Estimates, from a fitted model

# ML-estimated thermal conductivity [W/(m K)]; ML-estimated ΔH_f [eV atom⁻¹]
Al₇Sn 100 -0.01
Sr₀.₆Ca₀.₄PtO₃ 4.3 -1.8
Si₄GeSe₃S₇ 2.4 -0.70
TiSnPd 7.9 -0.66
KEuP2W2O13 2.8 -2.6
LiTl₃F₄ 0.78 -2.0
CaTa2P2O11 2.8 -3.0
Li₃SbSe₄ [I-43m, cubic] 1.3 -0.9
CuNbS₃ 1.8 -0.9
NiAs₂Ru₄ [P4₂/mnm, tetragonal] 6.6 -0.21
Sn₀.₈₈P₀.₁₂S₂ 1.6 -0.45
MnCrP 8 -0.56
Ge₀.₇₉Sn₀.₂₁Se 0.8 -0.32
AlCr₃N₇ 12 -0.47
LaOTbSe2 1.7 -2.8
Nb₂HgO₆ 2.1 -2.4
Rb2MgF4 2.0 -3.4
Mn₃BeO₄ 6.0 -2.2
Nd2Ge2O7 2.2 -2.9
LiAgBi₂S₄ 0.61 -0.50
P2PdS6 8 -0.31
K₂Ag₁₀WSe₈ 0.26 -0.36
Tb₀.₆Er₀.₄ 7.6 -0.08
Sr₄ErB₃O₁₀ [Cm, monoclinic] 1.6 -3.3
PbBr₁.₂₅O₀.₇₅ 0.69 -1.0
LaNiSO 2.9 -2.2
Cd₂Ge 12 0.01
LiPb₂Cl₅ 0.52 -1.4
Ir₀.₄Ru₀.₆S₂ 15 -0.62
CoBr 3.0 -0.48
Ce8Al2S15 [I41cd] 1.2 -2.3
SeS3 2.0 0.00